Crystal	Symmetry	Case	Functional	Remark	Result
glassy NbB (atomic ratio Nb:B = 43:57, mass density 2.336 g cm⁻³)	-	-	ML-r2SCAN+rVV10	a learned potential made the glass	energy of formation -0.29 eV/atom
Fm$\bar{3}$m RbBr(100) on a P2$_1$2$_1$2$_1$ KAs(001) substrate	-	-	ML-r2SCAN+rVV10 with HSE06 band edges	-	ΔE$_v$ (RbBr relative to KAs) -4.11 eV
rock salt-structured LiF(001) covered by W(110)	-	-	ML-r2SCAN+rVV10 with HSE06 band edges	-	E$_c$ − E$_F$ at the interface 5.97 eV
monoclinic HAs$_2$PO$_6$	#14	-	ML-r2SCAN+rVV10	-	estimated energy band gap 4.66 eV
Hf3TcMo3S14	P1	-	ML-r2SCAN+rVV10	without LO-TO splitting	top zone-centre optical mode 419 1/cm
monoclinic ZnCu$_2$SiSe$_3$S	#8	neutral S vacancy, S-rich	ML-DFT-r2SCAN	-	formation energy 2.98 eV
triclinic Hf$_3$Y$_2$O$_9$	#2	-	ML-DFT-HSE06	-	electronic contribution to the dielectric constant 4.04
orthorhombic Hf$_3$TeO$_8$	#44	-	ML-DFT-HSE06	-	static relative permittivity 29.3
cubic W$_5$Zn$_2$Mg$_3$Ca$_{10}$O$_{30}$(100) surface	#225	from the bulk band edges	ML-r2SCAN+U	-	E$_{vac}$ − E$_{VBM}$ 5.22 eV
cubic ZnSr$_7$F$_{16}$(331) surface	#225	-	ML-DFT-r2SCAN	-	surface energy γ 0.55 J/m^2
monoclinic NpTl$_2$I$_2$Br$_4$	#12	-	ML-r2SCAN+rVV10	-	effective hole mass 2.38 m_0
orthorhombic S$_8$H$_6$Br$_3$NO	#29	-	ML-r2SCAN+rVV10	-	formation enthalpy -0.20 eV/atom